A fitted model's guesses (not simulated directly).

compound  method  remark  shift in threshold voltage [V]
a-SiO2/a-HfO2 interface with C–Sm oxide interlayer (cation ratio 50:50)  ML-r²SCAN  a learned potential made the glass; this method failed a lab check; the HfO2 is largely crystalline  -0.479
amorphous SiO2/HfO2 interface with 10.9×10¹⁴ cations per cm² (50% Dy, 50% Zr) added as an oxide layer  ML-r²SCAN  a learned potential made the glass; this method failed a lab check; the HfO2 is largely crystalline  -0.233
a-SiO2/a-HfO2 interface with Gd–Ta oxide interlayer (cation ratio 50:50)  ML-r²SCAN  a learned potential made the glass; this method failed a lab check; the HfO2 is largely crystalline  -0.209
a-SiO2/a-HfO2 interface with Ce–W oxide interlayer (cation ratio 50:50)  ML-r²SCAN  a learned potential made the glass; this method failed a lab check; the HfO2 is largely crystalline  -0.474
a-SiO2/a-HfO2 interface with In–Ac oxide interlayer (cation ratio 75:25)  ML-r²SCAN  a learned potential made the glass; this method failed a lab check; the HfO2 is largely crystalline  -0.323
SiO2/HfO2 (amorphous, dipole layer: Tm oxide)  ML-r²SCAN  a learned potential made the glass; this method failed a lab check; the HfO2 is largely crystalline  -0.244
a-SiO2/a-HfO2 interface with Ge–W oxide interlayer (cation ratio 50:50)  ML-r²SCAN  a learned potential made the glass; this method failed a lab check; the HfO2 is largely crystalline  -0.198
a-SiO2/a-HfO2 interface with Yb–Eu oxide interlayer (cation ratio 75:25)  ML-r²SCAN  a learned potential made the glass; this method failed a lab check; the HfO2 is largely crystalline  -0.302
amorphous SiO2/HfO2 with an oxide layer of 50% Rb and 50% Tb  ML-r²SCAN  a learned potential made the glass; this method failed a lab check; the HfO2 is largely crystalline  -1.210
a-SiO2/a-HfO2 interface with Ga–Na oxide interlayer (cation ratio 75:25)  ML-r²SCAN  a learned potential made the glass; this method failed a lab check; the HfO2 is largely crystalline  -0.476
amorphous SiO2/HfO2 with an oxide layer of Rb, at 10.9×10¹⁴ cations/cm²  ML-r²SCAN  a learned potential made the glass; this method failed a lab check; the HfO2 is largely crystalline  -2.192
SiO2/HfO2 (amorphous, dipole layer: Pa oxide)  ML-r²SCAN  a learned potential made the glass; this method failed a lab check; the HfO2 is largely crystalline  -0.213
amorphous SiO2/HfO2 interface with 3.6×10¹⁴ protactinium atoms per cm² added as an oxide layer  ML-r²SCAN  a learned potential made the glass; this method failed a lab check; the HfO2 is largely crystalline  -0.213
a-SiO2/a-HfO2 interface with Al–Gd oxide interlayer (cation ratio 75:25)  ML-r²SCAN  a learned potential made the glass; this method failed a lab check; the HfO2 is largely crystalline  -0.046
a-SiO2/a-HfO2 interface with Th–B oxide interlayer (cation ratio 75:25)  ML-r²SCAN  a learned potential made the glass; this method failed a lab check; the HfO2 is largely crystalline  -0.379
a-SiO2/a-HfO2 interface with Ra–Hg oxide interlayer (cation ratio 75:25)  ML-r²SCAN  a learned potential made the glass; this method failed a lab check; the HfO2 is largely crystalline  -1.259